Compound; Space group; Theory; E_form [eV per atom]
intermetallic TiCd8Cu2; C2/m, monoclinic; ML-r²SCAN; 0.04
MgAu2Zn4; R-3m; ML-r²SCAN; -0.23
Na2Zr2GeSe6; C2/m, monoclinic; ML-r2SCAN+rVV10; -1.32
Ga3P3N8; P4332, cubic; ML-HSE; -0.34
Ni4VNb3Sb4O24; P1, triclinic; ML-r2SCAN+U; -2.01
strontium silver telluride (SrAg5Te4); Immm, orthorhombic; ML-GGA-PBEsol; -0.32
intermetallic Ni8Ir; I4/mmm, tetragonal; ML-r²SCAN; 0.01
Fr3Rb2AtO6; C2/m, monoclinic; ML-r²SCAN; -1.16
NaVF4; P21/c; ML-r2SCAN+U; -3.19
Ca2Ni3GeP2; P-42m, tetragonal; ML-r²SCAN; -0.81
LiSbOS; P21, monoclinic; ML-r²SCAN; -1.26
intermetallic Li2AuAl; F-43m, cubic; ML-r²SCAN; -0.53
Zr4NbCoRh; P42/mmc; ML-r²SCAN; -0.27
CaLaB12TeP3; P1; ML-r2SCAN+rVV10; -0.49
intermetallic LaGa3RuRh; I-42m, tetragonal; ML-r²SCAN; -0.67
Ag2W3AsS6; Amm2, orthorhombic; ML-r²SCAN; -0.57